Surrogate-model predictions

Within estimated r2SCAN+rVV10, TbAs (100) grown on PdTe2 (0001) is found to have an ideal work of separation of 0.67 J/m².

TiB (001) grown on Ag3AsS3 (11-20) was studied in estimated r2SCAN+rVV10 (remark: this method failed a lab check: work of separation), where its ideal work of separation equals 3.13 J/m².

Within estimated r2SCAN+rVV10, PdSi (111) with an Os (0001) overlayer (remark: this method has passed no lab check, and failed one on pairs that react) is found to have an ideal work of separation of 3.95 J/m².

V2C (110) grown on Rb2PbCl6 (110) was studied in estimated r2SCAN+rVV10 (remark: this method failed a lab check: work of separation), where its ideal work of separation equals 2.29 J/m².

Within estimated r2SCAN+rVV10, Ta2Ni (110) grown on Sr3V2O8 (0001) (remark: this method failed a lab check: work of separation) is found to have an ideal work of separation of 1.62 J/m².

Re (0001) grown on BaWO4 (001) was studied in estimated r2SCAN+rVV10 (remark: this method failed a lab check: work of separation), where its ideal work of separation equals 0.89 J/m².

Fd-3m Pd13Te3(100) on Pm-3m TiRe(110) was studied in estimated r2SCAN+rVV10, where its ideal work of separation equals 4.29 J/m².

Within estimated r2SCAN+rVV10, Na (110) grown on Mg3Nb6O11 (11-20) (remark: this method failed a lab check: work of separation) is found to have an ideal work of separation of 1.28 J/m².

LaMg (111) grown on ZrIr3 (100) was studied in estimated r2SCAN+rVV10, where its ideal work of separation equals 3.98 J/m².

Fm-3m DyH2(111) on Pm-3m TbHg(100) was studied in estimated r2SCAN+rVV10, where its ideal work of separation equals 1.63 J/m².

NiTe2 (0001) grown on In (001) was studied in estimated r2SCAN+rVV10, where its ideal work of separation equals 0.71 J/m².

Ta-terminated ε-TaN-structured TaN (0001) with a Sc (0001) overlayer was studied in estimated r2SCAN+rVV10 (remark: this method has passed no lab check, and failed one on pairs that react), where its ideal work of separation equals 4.28 J/m².

CuAu3 (100) grown on KO (111) was studied in estimated r2SCAN+rVV10 (remark: this method failed a lab check: work of separation), where its ideal work of separation equals 0.59 J/m².

Within estimated r2SCAN+rVV10, Nb3Se4 (10-10) grown on Zr5Al3C (10-10) is found to have an ideal work of separation of 1.65 J/m².

Within estimated r2SCAN+rVV10, MoC (10−10) with a Sr (001) overlayer (remark: this method has passed no lab check, and failed one on pairs that react) is found to have an ideal work of separation of 2.24 J/m².

TaSe3 (001) grown on PrH2 (111) was studied in estimated r2SCAN+rVV10, where its ideal work of separation equals 1.48 J/m².

MoSi2 (110) grown on Y2BiO2 (001) was studied in estimated r2SCAN+rVV10, where its ideal work of separation equals 2.68 J/m².

Within estimated r2SCAN+rVV10, Mg (0001) grown on CuAl (11-2) is found to have an ideal work of separation of 1.83 J/m².

TbMg (100) grown on ZrMo2 (111) was studied in estimated r2SCAN+rVV10, where its ideal work of separation equals 3.4 J/m².

NbIr (110) grown on BaBr2 (001) was studied in estimated r2SCAN+rVV10 (remark: this method failed a lab check: work of separation), where its ideal work of separation equals 0.84 J/m².

Within estimated r2SCAN+rVV10, TiC (100) grown on Cu2ZnGeTe4 (100) (remark: this method failed a lab check: work of separation) is found to have an ideal work of separation of 0.48 J/m².

BaMoO3 (110) grown on LaSn3 (100) was studied in estimated r2SCAN+rVV10, where its ideal work of separation equals 1.16 J/m².

Mo3Si (110) grown on AlGaAs2 (100) [zincblende (110)] was studied in estimated r2SCAN+rVV10 (remark: this method failed a lab check: work of separation), where its ideal work of separation equals 2.98 J/m².

V5Si3 (101) grown on HoRh (110) was studied in estimated r2SCAN+rVV10, where its ideal work of separation equals 3.4 J/m².